ML estimates for known or invented materials

We ran ML-r²SCAN on Ce₃Y₃Cu₆Si₂Ni [No. 70] and found that its bulk modulus is 77 GPa. We ran ML-r2SCAN+rVV10 on tin(II) oxysulfate [No. 114] and found that its bulk modulus is 27.1 GPa. When Mg3Ni2Si [Fd-3m] is calculated with ML-r²SCAN, the bulk modulus is 99 GPa. When SnScSbS [No. 156] is calculated with ML-r2SCAN+rVV10, the bulk modulus is 50.2 GPa. When CuGe2Sb2 [I41/amd] is calculated with ML-r2SCAN+rVV10, the bulk modulus is 65 GPa. We ran ML-r2SCAN+rVV10 on Cs7Rh2 [P-3m1] and found that its bulk modulus is 8.3 GPa. When Co₃Fe₃Al₈Ge₄ [No. 221] is calculated with ML-r²SCAN, the bulk modulus is 140 GPa. We ran ML-r²SCAN on HgAg₂Ba₄ [No. 12] and found that its bulk modulus is 17.3 GPa. We ran ML-r²SCAN on Zr4W5C2O17 [R-3m] and found that its bulk modulus is 230 GPa. When Zn35Ni5Ag8Au8 [Imma] is calculated with ML-r²SCAN, the bulk modulus is 111 GPa. When Na₉Co₄Fe₃In₂ [No. 123] is calculated with ML-r²SCAN, the bulk modulus is 28.0 GPa. When Cu₂SrTeO [No. 63] is calculated with ML-r²SCAN, the bulk modulus is 69 GPa. When Pd₅Ge₃ [No. 166] is calculated with ML-r²SCAN, the bulk modulus is 145 GPa. We ran ML-r2SCAN+rVV10 on Fr2Ti2Zn3MoS2O9 [P-1] and found that its bulk modulus is 32.9 GPa. We ran ML-r²SCAN on Sr₃O₄ [No. 129] and found that its bulk modulus is 81 GPa. When Co16Ga14SiS [Cm] is calculated with ML-r²SCAN, the bulk modulus is 173 GPa. When N2Zr2Hg2C3 [P-3m1] is calculated with ML-GGA-PBEsol, the bulk modulus is 88 GPa. When Ca₃Zn₃Cu₂Ge₂Pd₇ [No. 25] is calculated with ML-r²SCAN, the bulk modulus is 101 GPa. We ran ML-GGA-PBEsol on ZnCu₇Ni₂Te₁₄Pt₁₀ [No. 164] and found that its bulk modulus is 110 GPa. When Ho₅Sb₃ [No. 193] is calculated with ML-r2SCAN+rVV10, the bulk modulus is 77 GPa. We ran ML-r2SCAN+rVV10 on Mg6SnSe8 [Fm-3m] and found that its bulk modulus is 59 GPa. We ran ML-r²SCAN on AlMn₃N [No. 221] and found that its bulk modulus is 115 GPa. When ZrNiP [I41md] is calculated with ML-r2SCAN+rVV10, the bulk modulus is 192 GPa. When In₆Au₂Rh [No. 12] is calculated with ML-r²SCAN, the bulk modulus is 80 GPa.